formula	space group	system	functional	remark	result
Zn2PtPb2I2O5	P-1	-	ML-r2SCAN+rVV10	-	bulk modulus 37.1 GPa
La4Sb2O9	P1	(101) slab	ML-r²SCAN	-	surface energy 0.57 J/m2
amorphous Si49Al35Zr16 oxide	-	-	ML-r2SCAN with HSE06's shift	a learned potential made the glass; this method failed a lab check	predicted Tauc gap 5.74 eV
GaAsO4	P3121	Cr_Ga	ML-r2SCAN with HSE06 band edges	further charges may be stable	transition level above valence band (+1/0) 3.09 eV
LaIn2AlSe6	Pc	-	ML-r2SCAN and r2SCAN+rVV10	-	static dielectric constant 14.7
double perovskite La2MgGeO6	-	Li_Mg, under the most favorable growth conditions for the defect	ML-r2SCAN with HSE06 band edges	further charges may be stable	formation energy with Fermi level in mid gap -0.77 eV
ordered Zn5Si0.5Sn0.5O10Al2	C2/m	-	ML-r²SCAN	-	formation energy -2.21 eV/atom
Sr2Sc7NiAs3O3	P21/m	-	ML-HSE06	-	predicted band gap 0.00 eV
Ca2Ni2Sc	Immm	-	ML-r²SCAN	-	bulk modulus 54 GPa
Y6MnSb2	P-62m	-	ML-r²SCAN	-	predicted band gap 0.00 eV
Ca3Tl2Cr3Te4O21	P21	(001) slab	ML-r²SCAN	-	ionization energy 5.33 eV
Ta7Ga8GeW8	Pnma	-	ML-r²SCAN	-	shear modulus 109 GPa
Zn6IrTi5O18	P3m1	evaluated at temperature T = 300 K	ML-r²SCAN	-	isotopically pure lattice thermal conductivity 3.7 W/(m K)
1T-MgSe2 bilayer	-	-	ML-r2SCAN+rVV10	this method failed a lab check	work of separation 0.295 J/m²
non-crystalline (Al2O3)0.519(Sc2O3)0.368(SiO2)0.113	-	-	an ML model of a learned potential	-	density 3.27 g/cm³
La2Pr2Hf3O12	I-42m	-	ML-r²SCAN	without LO-TO splitting	highest zone-center phonon frequency 741 cm-1
Cu2Ga2Se7Cl8	Pm	-	ML-r²SCAN	-	electronic permittivity by r2SCAN 4.41
bilayer VRhS4	-	-	ML-r2SCAN+rVV10	this method failed a lab check	work of separation 0.372 J/m²
CuNi6Rh3W6	P-6m2	(11-20) surface	ML-r²SCAN	-	work function 4.66 eV
Mo2V2C3	R-3m	(10-14) slab	ML-r²SCAN	-	surface energy 2.05 J/m2
Sr2MgAlSn6	P-3m1	-	ML-r²SCAN	-	predicted band gap 0.00 eV
NaPa(AsO4)2	P-42m	-	ML-r²SCAN	-	predicted band gap 3.21 eV
Rb2KAmI6	Fm-3m	-	ML-r2SCAN+rVV10	-	mean electron effective mass 4.4 m_e
ErOI	P4/nmm	(111) slab	ML-r2SCAN+rVV10	-	surface energy 0.61 J/m2